Values estimated by a neural network for real and hypothetical materials (not simulated directly):

According to ML-r2SCAN+rVV10, P63/mmc Hf2S(0001) on Fm-3m LaTe(100) (remark: this method failed a lab check) has an interface separation energy of 2.0 J m-2.

According to ML-GW (G0W0 from HSE06), CsPuSnSe3 in P21/m, no. 11 has an estimated bandgap of 1.8 eV.

At the ML-r²SCAN level, RaCaSi in P4/nmm, no. 129 shows a hole mass of 0.9 m₀.

According to ML-HSE06, MnFe15P64 in C2, no. 5 (remark: without LO-TO splitting) has a highest Γ-point phonon frequency of 538 cm⁻¹.

According to ML-r²SCAN, the (0001) surface of CsBi2Mn2O2 in P-6m2 has a vacuum work function of 1.7 eV.

According to ML-r²SCAN, Mg2SbN3 in Cmc21, no. 36 (remark: without LO-TO splitting) has a highest Γ-point phonon frequency of 727 cm⁻¹.

According to ML-r2SCAN+rVV10, the RbF(100)/Ba4Sb2O(001) interface (remark: this method failed a lab check) has an interface separation energy of 0.4 J m-2.

At the ML-r2SCAN+rVV10 level, AgCuInTe3 in Cc, no. 9 shows a ΔHf of -0.2 eV atom⁻¹.